Calculated results with some random noise added

When substitutional Y on the Zr site and an extra H atom between lattice sites side by side in monoclinic ZrO2 is calculated with approximate HSE06, the transition level for 0/-2 relative to the VBM is 4.69 eV.

When a Ga_Ge substitution in tetragonal GeO2 is calculated with approximate HSE06, the position of the 0/-1 level above the VBM is 0.12 eV.

When the V_Sc defect as a nearest neighbour of N occupying one O site in bixbyite Sc2O3 is calculated with approximate HSE06, the binding energy (positive if they attract) (N_O(+1) + v_Sc(0) → N_O–v_Sc(+1)) is 4.67 eV.

When a V_As vacancy paired with a vacancy on the gallium site in CuAu-I ordered InGaAs2 (an ordered alloy) is calculated with approximate HSE06 (remark: v_Ga can rearrange into a lower defect), the binding energy (positive if they attract) (between neutral defects) is 2.67 eV.

We ran approximate HSE06 on the F_O substitutional defect and the O interstitial side by side in α-Al2O3 (remark: F_O–O_i(-1) has rearranged away from the named sites) and found that its binding energy (positive if they attract) (Fermi level at mid-gap) is 3.46 eV.

We ran approximate HSE06 on the Y-on-Hf substitution paired with an extra H atom between lattice sites at nearest-neighbour distance in polar orthorhombic HfO2 and found that its neutral-state association energy is 5.36 eV.

When Mo(Ir) diffusing via V(Ir) in Ir [Fm-3m] (fcc) is calculated with approximate r2SCAN, the migration barrier (in all three dimensions) is 2.93 eV.

We ran approximate HSE06 on a Li_Ga substitution paired with a Li atom at an interstitial site in hexagonal GaN and found that its energy released by the reaction Li_Ga(0) + Li_i(+1) → Li_Ga–Li_i(+1) is 0.73 eV.

We ran approximate HSE06 on C on As's site next to a vacancy of As in zinc-blende GaAs [F-43m] (remark: v_As can rearrange into a lower defect) and found that its binding energy (positive if they attract) (between neutral defects) is 1.27 eV.

We ran approximate HSE06 on a missing Se atom in sphalerite ZnSe and found that its ε(+2/0) − E_V is 1.56 eV.

When a missing silicon atom in beta-Si3N4 is calculated with approximate HSE06 (remark: v_Si(-4) may not be converged; v_Si can rearrange into a lower defect), the ε(-3/-4) above the valence band maximum is 3.45 eV.

We ran approximate HSE06 on La on Hf's site next to Ta on Hf's site in Hf0.5Zr0.5O2 in hafnia's polar orthorhombic form, with Hf and Zr in alternate (001) planes and found that its binding energy of the -1 complex is 0.22 eV.

We ran approximate HSE06 on a complex of substitutional O on the S sublattice and an O atom occupying a S site in 2H-WS2 and found that its binding energy (positive if they attract) (O_S(0) + O_S(0) → O_S–O_S(0)) is -0.06 eV.

We ran approximate HSE06 on the first-neighbour pair formed by substitutional N on the C site and Sc substituting for Si in 4H-SiC (remark: at or just beyond a band edge in HSE06) and found that its ε(+1/0) − E_V is -0.22 eV.

We ran approximate HSE06 on a nearest-neighbor pair of substitutional nitrogen on the carbon sublattice and boron at a carbon site in diamond and found that its ε(0/-1) − E_V is 3.87 eV.

We ran approximate HSE06 on N replacing a Te atom next to a V_Zn vacancy in zinc-blende ZnTe (remark: N_Te–v_Zn can rearrange into a lower defect) and found that its binding energy of the -3 complex is -1.37 eV.

When the Sc_Mg-V_O complex in rock-salt MgO is calculated with approximate HSE06, the association energy for Sc_Mg(0) + v_O(0) → Sc_Mg–v_O(0) is 0.77 eV.

We ran approximate HSE06 on Al on La's site next to interstitial H in hexagonal La2O3 and found that its binding energy (positive if they attract) (between neutral defects) is 1.46 eV.

We ran approximate HSE06 on the Zr_In-V_In pair in bixbyite In2O3 (remark: the host may rearrange around Zr_In–v_In(+1)) and found that its stabilization energy of the pair in Zr_In(+1) + v_In(0) → Zr_In–v_In(+1) is 0.26 eV.

We ran approximate r2SCAN on vacancy-mediated Pt diffusion in TiN [Fm-3m] (rock-salt, on Ti's site, paired with a vacancy of Ti) and found that its kinetic barrier to long-range diffusion (in all three dimensions) is 3.93 eV.

When a vacant N site adjacent to Zr on the Al sublattice in wurtzite AlN is calculated with approximate HSE06, the energy lowering upon pairing, Zr_Al(+1) + v_N(0) → Zr_Al–v_N(+1) is 0.75 eV.

We ran approximate HSE06 on Ti(Zn) diffusing via V(Zn) carrying total charge 0 in ZnS (zinc-blende) and found that its kinetic barrier to long-range diffusion (in all three dimensions) is 1.49 eV.

When the Li_Ga-Sn_Ga pair in β-Ga2O3 is calculated with approximate HSE06, the complex binding energy for total charge +1 is 0.54 eV.

We ran approximate HSE06 on Zr on the Si sublattice next to H at an interstitial site in α-quartz SiO2 and found that its ε(+1/-1) referenced to the valence band edge is 4.92 eV.